| compound | space group | theory | remark | estimated band gap [eV] |
|---|---|---|---|---|
| Tb₅Sm₂Nd | I4/mmm, #139 | ML-r²SCAN | 4f levels left out | 0.00 |
| BaB₂F₈ | Fddd, #70 | ML-r²SCAN | - | 7.71 |
| Ba2DyTi2O7 | I4/mmm | ML-r2SCAN+U | 4f levels left out | 0.00 |
| CuBa₅ | Cm, #8 | ML-r²SCAN | - | 0.00 |
| CdHgAgTe₃ | P1̄, #2 | ML-r2SCAN+rVV10 | - | 0.00 |
| Zn₂Gd₂O₅ | Pnma, #62 | ML-r²SCAN | - | 2.26 |
| SnFe₅Ti₆ | Immm, #71 | ML-r²SCAN | - | 0.00 |
| Ir₃Co₂Al₅Nb₃₀ | P3̄m1, #164 | ML-r²SCAN | - | 0.00 |